Estimated by a model fitted to DFT

## orthorhombic SrHfO3(010)/tetragonal PbClF(001)
ML-r²SCAN+rVV10 results
work of separation: 0.8 J/m²

## tetragonal NbTe4(111)/rhombohedral GaF3(0001)
ML-r²SCAN+rVV10 results
remark: this method failed a lab check: work of separation
work of separation: 0.7 J/m²

## Ta(110)/KBr(001) (rock salt structure) stack
ML-r²SCAN+rVV10 results
remark: this method failed a lab check: a work of adhesion's change between two substrates
work of separation: 0.5 J/m²

## hexagonal BaAgSb(11-20)/orthorhombic ZnO2H2(010)
ML-r²SCAN+rVV10 results
work of separation: 1.3 J/m²

## orthorhombic ScAlO3(001)/monoclinic ZrS3(001)
ML-r²SCAN+rVV10 results
work of separation: 0.4 J/m²

## cubic AcH2(110)/hexagonal SrCuAs(10-10)
ML-r²SCAN+rVV10 results
remark: this method failed a lab check: work of separation
work of separation: 1.3 J/m²

## cubic SrHg(110)/cubic K2O(111)
ML-r²SCAN+rVV10 results
remark: this method failed a lab check: work of separation
work of separation: 0.6 J/m²

## tetragonal CrO2(100)/rhombohedral LiPb(10-11)
ML-r²SCAN+rVV10 results
work of separation: 2.4 J/m²

## tetragonal YB4(001)/cubic BN(100)
ML-r²SCAN+rVV10 results
remark: this method failed a lab check: work of separation
work of separation: 3.8 J/m²

## Pbam PbZrO3(001) on Fm-3m CaS(100)
ML-r²SCAN+rVV10 results
work of separation: 1.7 J/m²

## hexagonal TaSi2(0001)/tetragonal TlInTe2(110)
ML-r²SCAN+rVV10 results
remark: this method failed a lab check: work of separation
work of separation: 1.4 J/m²

## hexagonal Nb2GaC(0001)/cubic NbC(100)
ML-r²SCAN+rVV10 results
work of separation: 4.1 J/m²

## rhombohedral RbDyS2(0001)/monoclinic V2O5(001)
ML-r²SCAN+rVV10 results
work of separation: 0.5 J/m²

## Sn(100)/LiYF4(112) (scheelite structure) stack
ML-r²SCAN+rVV10 results
remark: this method failed a lab check: a work of adhesion's change between two substrates
work of separation: 0.3 J/m²

## Fm-3m ZrO2(111) on Fm-3m PbS(111)
ML-r²SCAN+rVV10 results
work of separation: 0.3 J/m²

## cubic NbIr3(100)/cubic NaF(100)
ML-r²SCAN+rVV10 results
remark: this method failed a lab check: work of separation
work of separation: 0.7 J/m²

## P42/mnm IrO2(100) on F-43m SiGe(110)
ML-r²SCAN+rVV10 results
remark: this method failed a lab check: work of separation
work of separation: 3 J/m²

## Pna21 MgSiN2(010) on C2/c Ta2O5(100)
ML-r²SCAN+rVV10 results
work of separation: 2.8 J/m²

## tetragonal RuO2(110)/cubic ZrO2(111)
ML-r²SCAN+rVV10 results
remark: this method failed a lab check: work of separation
work of separation: 1.3 J/m²

## Cmcm ScSi(001) on P2/c GdTaO4(010)
ML-r²SCAN+rVV10 results
remark: this method failed a lab check: work of separation
work of separation: 1.3 J/m²

## rhombohedral Y2C(10-14)/tetragonal TiAl(110)
ML-r²SCAN+rVV10 results
work of separation: 2 J/m²

## tetragonal Ti5Si4(100)/hexagonal ZrTe(11-20)
ML-r²SCAN+rVV10 results
work of separation: 2.4 J/m²

## Rh(111)/InTaO4(010) (wolframite structure) stack
ML-r²SCAN+rVV10 results
remark: this method failed a lab check: a work of adhesion's change between two substrates
work of separation: 1.5 J/m²

## orthorhombic SrHfO3(010)/tetragonal Ba2ZnN2(001)
ML-r²SCAN+rVV10 results
work of separation: 2.9 J/m²

## trigonal TiTe2(0001)/cubic BaS(100)
ML-r²SCAN+rVV10 results
remark: this method failed a lab check: work of separation
work of separation: 0.4 J/m²

## orthorhombic CoB(110)/tetragonal In(110)
ML-r²SCAN+rVV10 results
work of separation: 2.5 J/m²

## cubic ZnGa2O4(110)/cubic PtAs2(110)
ML-r²SCAN+rVV10 results
work of separation: 1.4 J/m²

## Fm-3m ScAs(100) on R-3m CdCN2(01-12)
ML-r²SCAN+rVV10 results
remark: this method failed a lab check: work of separation
work of separation: 0.9 J/m²

## tetragonal Mo2N(001)/tetragonal LaOCl(001)
ML-r²SCAN+rVV10 results
remark: this method failed a lab check: work of separation
work of separation: 0.8 J/m²

## cubic ThN(111)/rhombohedral CaSnO3(0001)
ML-r²SCAN+rVV10 results
remark: this method failed a lab check: work of separation
work of separation: 3.7 J/m²

## cubic ZnTe(111)A/hexagonal Li3P(10-10)
ML-r²SCAN+rVV10 results
work of separation: 0.9 J/m²

## trigonal Li2ZrF6(10-10)/orthorhombic Ca2Si(001)
ML-r²SCAN+rVV10 results
work of separation: 0.5 J/m²